Machine-learning estimates, not calculations

formula & theory & remark & work of separation [J/m²] \\
\hline
I-42d MgGeP2(101) on I-42d MgGeAs2(001) & estimated r²SCAN+rVV10 & - & 1.4 \\
Ag$_{2}$ZnSiS$_{4}$(010) with a titanium(0001) overlayer & estimated r²SCAN+rVV10 & this method failed a lab check: work of separation & 2.3 \\
BaCu$_{4}$S$_{3}$(011) with an YGe(010) overlayer & estimated r²SCAN+rVV10 & this method failed a lab check: work of separation & 1.7 \\
R-3m CdCl2(0001) on P42/mnm SnO2(101) & estimated r²SCAN+rVV10 & - & 0.3 \\
thorium mononitride (111) with a dititanium nitride (110) overlayer & estimated r²SCAN+rVV10 & - & 3 \\
cobalt aluminide (110) bonded to aluminum nitride (11$\bar{2}$0) (wurtzite structure) & estimated r²SCAN+rVV10 & this method failed its lab check & 2 \\
Fd-3m SrPd2(100) on Pm-3m FeCo(110) & estimated r²SCAN+rVV10 & - & 2.6 \\
Hf(0001) on BaO-ended BaSnO3(001) (cubic perovskite structure) & estimated r²SCAN+rVV10 & this method failed a lab check: a work of adhesion's change between two substrates & 1.4 \\
gallium arsenide (110) with a tungsten monoboride (001) overlayer & estimated r²SCAN+rVV10 & this method failed a lab check: work of separation & 1.6 \\
Fd-3m Ti2C(110) on Fd-3m YNi2(110) & estimated r²SCAN+rVV10 & - & 4 \\
Fm-3m TiC(100) on P63/mmc V2GaC(0001) & estimated r²SCAN+rVV10 & - & 4.5 \\
R-3m Pt2Te3(0001) on P42/mnm Bi2MgO6(101) & estimated r²SCAN+rVV10 & this method failed a lab check: work of separation & 1 \\
barium stannate (110) with a LaGa$_{2}$(10$\bar{1}$1) overlayer & estimated r²SCAN+rVV10 & this method failed a lab check: work of separation & 2.2 \\
Cu$_{3}$Au(110) with a vanadium aluminum carbide (0001) overlayer & estimated r²SCAN+rVV10 & - & 3.8 \\
CaNb$_{2}$O$_{4}$(010) with a Pt$_{2}$B(0001) overlayer & estimated r²SCAN+rVV10 & this method failed a lab check: work of separation & 1.8 \\
CuZn(110) on WSi-ended W5Si3(110) (W5Si3 structure) & estimated r²SCAN+rVV10 & this method has passed no lab check, and failed one on pairs that react & 3.6 \\
titanium disulfide (0001) with a barium zirconate (100) overlayer & estimated r²SCAN+rVV10 & - & 0.6 \\
Sc$_{3}$InN(100) with a titanium aluminide (001) overlayer & estimated r²SCAN+rVV10 & - & 3 \\
calcium carbonate (0001) with a Ti$_{6}$O(0001) overlayer & estimated r²SCAN+rVV10 & this method failed a lab check: work of separation & 1.7 \\
Ga$_{4}$GeO$_{8}$(001) with a ferroelectric orthorhombic hafnium oxide (210) overlayer & estimated r²SCAN+rVV10 & - & 1.5 \\
indium monoselenide (0001) [P6$_{3}$/mmc] with a MgPSe$_{3}$(0001) overlayer & estimated r²SCAN+rVV10 & - & 0.2 \\
zirconium trialuminide (001) with an iron(II,III) oxide (100) overlayer & estimated r²SCAN+rVV10 & - & 2.7 \\
tetrapalladium sulfide (100) with a tin(100) overlayer & estimated r²SCAN+rVV10 & - & 2.8 \\
I4/mcm Mo5Ge3(100) on Pnma NiSi(001) & estimated r²SCAN+rVV10 & - & 3 \\